These calculated values have been blurred a little, so none is exact

According to approximate DFT-HSE06, Hf on Ga's site next to Sn on Ga's site in β-Ga2O3 in C2/m has a binding energy of the complex for Hf_Ga⁺ + Sn_Ga⁺ → (Hf_Ga-Sn_Ga)²⁺ (positive means attraction) of -0.24 eV.
According to approximate DFT-HSE06, the Zn_Sn-V_O complex in rutile tin dioxide has a binding energy of the complex for Zn_Sn⁰ + V_O²⁺ → (Zn_Sn-V_O)²⁺ (positive means attraction) of 1 eV.
At the approximate DFT-HSE06 level, the C_O-C_Si complex in α-quartz silica in P3_221 shows a binding energy of the complex for C_O⁺ + C_Si⁰ → (C_O-C_Si)⁺ (positive means attraction) of 4.19 eV.
At the approximate DFT-HSE06 level, C on Ge's site next to S on Ge's site in diamond-cubic Ge in Fd-3m shows a binding energy of the complex for neutral defects (positive means attraction) of 0.67 eV.
At the approximate DFT-HSE06 level, Al on Si's site next to interstitial Fe in diamond cubic Si in Fd-3m shows a binding energy of the complex for Al_Si⁻ + Fe_i⁺ → (Al_Si-Fe_i)⁰ (positive means attraction) of 0.61 eV.
At the approximate DFT-HSE06 level, C on N's site next to Zn on Al's site in wurtzite AlN in P63mc shows a binding energy of the complex for C_N⁻ + Zn_Al⁻ → (C_N-Zn_Al)²⁻ (positive means attraction) of -0.87 eV.
At the approximate DFT-HSE06 level, F on O's site next to a vacancy of Be in wurtzite BeO in P63mc (remark: some electrons of F_O(-3) may be the host's own) shows a binding energy of the complex for Fermi level at the conduction band minimum (positive means attraction) of -1.06 eV.
According to approximate DFT-HSE06, the Hf_Al-Zr_Al complex in corundum (alumina) has a binding energy of the complex for Hf_Al⁰ + Zr_Al⁻ → (Hf_Al-Zr_Al)⁻ (positive means attraction) of 2.57 eV.
According to approximate DFT-HSE06, the V_N-H_i complex in h-boron nitride has a binding energy of the complex for neutral defects (positive means attraction) of 4.34 eV.
According to approximate DFT-HSE06, the Ti_Hf-V_O complex in hafnon (hafnium silicate) has a binding energy of the complex for Ti_Hf⁰ + V_O⁺ → (Ti_Hf-V_O)⁺ (positive means attraction) of 1.2 eV.
According to approximate DFT-HSE06, the S_O-Cu_i complex in monoclinic hafnium oxide in P2_1/c (remark: a level of S_O–Cu_i may be missing) has a binding energy of the complex for S_O⁰ + Cu_i⁻ → (S_O-Cu_i)⁻ (positive means attraction) of 0.94 eV.
At the approximate DFT-HSE06 level, the O_P-Si_Ga complex in cubic gallium phosphide shows a binding energy of the complex for O_P⁺ + Si_Ga⁺ → (O_P-Si_Ga)²⁺ (positive means attraction) of 0.23 eV.
According to approximate DFT-HSE06, Al on Si's site next to a vacancy of C in 4H-SiC in P63mc has a binding energy of the complex for Al_Si⁻ + V_C²⁺ → (Al_Si-V_C)⁺ (positive means attraction) of 1.32 eV.
At the approximate DFT-HSE06 level, the Mo_In-O_i complex in bixbyite indium oxide shows a binding energy of the complex for neutral defects (positive means attraction) of 2.11 eV.
According to approximate DFT-HSE06, the Al_Ti-Na_Sr complex in tetragonal strontium titanate (remark: sensitive to the host's soft mode; the perfect host can distort, which the reference lacks) has a binding energy of the complex for Al_Ti⁻ + Na_Sr⁻ → (Al_Ti-Na_Sr)²⁻ (positive means attraction) of -0.14 eV.
At the approximate DFT-HSE06 level, the V_O-V_Si complex in sinoite (disilicon dinitride oxide) (remark: the host may rearrange around v_O–v_Si(+2); a lower state of v_O–v_Si(+2) may be missing; v_Si can rearrange into a lower defect) shows a binding energy of the complex for V_O²⁺ + V_Si⁰ → (V_O-V_Si)²⁺ (positive means attraction) of 4.31 eV.